Throughout this document, values are a machine-learned model's estimates of what the named functional would produce, not calculations or measurements. Some random noise has been added.

The pairing energy (isolated neutral defects minus neutral pair, positive if bound) obtained with ML-estimated HSE06 for the nearest-neighbour configuration of interstitial Al and substitutional La on the Si site in silicon is 2.97 eV.
As for a vacant site bordered by one Sb and two B in substitutional positions in Ge (remark: all defects neutral), the total binding energy with ML-estimated HSE06 comes out at about 1.7 eV.
In ML-estimated HSE06, the neutral binding energy (referenced to the two isolated neutral defects, positive if pairing is favoured) associated with the nearest-neighbour pair of Ga substituting for Ge and Mg substituting for Ge in SiGe, ordered as zinc blende (the real alloy is random) is about 0.8 eV.
For the Pb(111)/rhombohedral trifluoride-type AlF3(01-12) stack with 3.1e14 H atoms per square centimetre between the layers (remark: this method failed a lab check: a work of adhesion's change between two substrates), the relaxed separation work expected from ML-estimated r2SCAN+rVV10 is 0.31 J/m2.
What does ML-estimated HSE06 give for the pair dissociation energy (energy needed to split the neutral pair into isolated neutral defects) of the 1NN complex of one P atom in place of a host O atom with the Bi_O substitutional defect in TiO2 (I41/amd)? about 1.2 eV.
Density functional theory with ML-estimated r2SCAN puts the segregation energy for a single Zn atom replacing Si at the interface that Si(110) forms with Ca (remark: an idealized interface) at -1.61 eV.
In the case of the O_i defect at the interface between amorphous HfO2 and Si3Ge(001) (remark: an idealized interface; a learned potential made the glass), the interfacial segregation energy from ML-estimated r2SCAN is -1.27 eV.
ML-estimated HSE06 binding energy for bulk 2H-WS2 containing P on the S sublattice and a single O interstitial as nearest neighbours (remark: all defects neutral): about 1.7 eV.
For a system consisting of SiGe (F-43m) containing Sb occupying one Si site and Zn substituting for Si as nearest neighbours, the ML-estimated HSE06 complex binding energy (sum of the two neutral formation energies minus that of the neutral pair) is 1.5 eV.
Question: For Ti at an interstitial site added to the dopant-decorated vacancy Te4V in Si, what is the incremental binding energy (separate cluster and interstitial minus the combined complex, all neutral) in ML-estimated HSE06? Answer: 0.2 eV.
